Estimates for ideal, clean interfaces

## Os (0001)/MoB (001)
ML-r2SCAN+rVV10 results
work of separation: 5.43 J m-2

## Sr (111) on an YVO₄ (100) (zircon structure) substrate
ML-r2SCAN+rVV10 results
remark: this method failed a lab check: a work of adhesion's change between two substrates
work of separation: 1.34 J m-2

## LaRh₂ (100)/SmSF (001)
ML-r2SCAN+rVV10 results
remark: this method failed a lab check: work of separation
work of separation: 1.87 J m-2

## ZrH₂ (101)/V (100)
ML-r2SCAN+rVV10 results
work of separation: 3.27 J m-2

## Ag (001) on a TaN (10−11) (ε-TaN structure) substrate
ML-r2SCAN+rVV10 results
remark: this method has passed no lab check, and failed one on pairs that react
work of separation: 2.02 J m-2

## Bi₂Ir₂O₇ (111)/Cs₂O (0001)
ML-r2SCAN+rVV10 results
remark: this method failed a lab check: work of separation
work of separation: 0.81 J m-2

## ScGe (001)/Ta₂GaC (0001)
ML-r2SCAN+rVV10 results
work of separation: 3.48 J m-2

## Pm-3m LiTl(110) on Fm-3m PrH2(111)
ML-r2SCAN+rVV10 results
work of separation: 1.03 J m-2